The following values are all machine-learning estimates of the named functional's results, rather than calculations or measurements. Some random noise has been added.

Turning to an interstitial C atom with Sn at a site normally held by Ga as its nearest neighbour in GaN (P63mc), the ML-estimated HSE06 neutral-pair binding energy (positive when the pair is more stable than its separate neutral parts) amounts to about 1.6 eV.
The predicted interfacial segregation energy for the Mn_i defect at an interface site in the Er5Si3/Si(111) stack (remark: an idealized interface), using ML-estimated r2SCAN, is about -2.2 eV.
The ML-estimated r2SCAN impurity-modified work of separation for Rh(111)/corundum-type In2O3(0001) with Cr at a coverage of 1/2 ML between film and substrate (remark: not checked against measurements) is about 3.1 J/m2.
In the case of TiN(001) deposited over 7.5e14 B atoms per square centimetre on YTaO4(010) (M′-fergusonite structure) (remark: not checked against measurements), the work of adhesion (energy per area to part the interface into relaxed surfaces, leaving the impurity where the energy is lower) from ML-estimated r2SCAN is 1.2 J/m2.
The value we adopt for the ML-estimated HSE06 pair stabilization energy (energy saved by combining two neutral defects into a neutral complex) of C substituting for O immediately neighbouring the Sc_i defect in GeO2 (P3121) is 4.3 eV.
The entry for N at an interstitial site at an interface site in the Hf5Ge3/SiGe(110) stack (remark: an idealized interface) records the ML-estimated r2SCAN interface segregation energy (referenced to the dopant inside the semiconductor, negative if the best interface site attracts it) as -1.98 eV.
Result for Be(0001) on Mo-ended MoB2(0001) (rhombohedral MoB2 structure) with an amount of C equivalent to 1/2 ML where the two meet (remark: not checked against measurements), ML-estimated r2SCAN level, relaxed separation work: about 4.2 J/m2.
In the ML-estimated r2SCAN description of the Re(0001)/Pb-ended PbTiO3(100) (tetragonal perovskite structure) interface after the addition of O at a dose of 8.4e14 cm^-2 (remark: not checked against measurements), the work of separation (relaxed separated slabs minus the joined interface, per unit area, with the impurity on its preferred side) is about 0.0 J/m².
The ML-estimated HSE06 prediction for the neutral binding energy (referenced to the two isolated neutral defects, positive if pairing is favoured) of a complex of Li on the Ge sublattice and substitutional Se on the Ge site at nearest-neighbour separation in Ge is 3.1 eV.
System: Ru(0001) on O-ended PdCoO2(0001) (delafossite structure) with 0.43 ML of Al between them (remark: this method has passed no lab check, and failed one on pairs that react); functional: ML-estimated r2SCAN+rVV10; relaxed separation work: 3.7 J/m2.
Here the pair stabilization energy (energy saved by combining two neutral defects into a neutral complex) for the nearest-neighbour pair of an extra Li atom between lattice sites and Pt at an interstitial site in ZnO (P63mc) is given by ML-estimated HSE06 as 1.47 eV.
The ML-estimated HSE06 data give the interstitial trapping energy (energy before capture minus energy after, neutral charge states throughout) for a single Cr interstitial attached to the dopant-decorated vacancy Se2V in silicon as about 1.9 eV.
Applied to the 1NN complex of the Au_Si substitutional defect with Nb occupying one Si site in SiGe, ML-estimated HSE06 gives the binding energy (cost of moving the two defects far apart, all species neutral) as 1.34 eV.
Applied to interstitial Fe at the interface of Si(111) with an overlayer of NbNi3 (relaxed from COD 1522733) (remark: an idealized interface), ML-estimated r2SCAN gives the interfacial segregation energy (energy at the preferred interface site, taking the semiconductor interior as zero) as -1.78 eV.
Within the ML-estimated HSE06 approximation, the vacancy-dopant cluster binding energy (amount by which the neutral cluster lies below all its isolated neutral parts) for a vacancy with two Se and one Ge on neighbouring lattice sites in Si takes the value 6.2 eV.
